Estimated by a model fitted to DFT

{"compound": "film of cubic Ac (111) on rhombohedral TlSbTe₂ (0001)", "method": "ML-estimated r²SCAN+rVV10", "remark": "this method failed a lab check: work of separation", "work of separation [J/m²]": 1.28}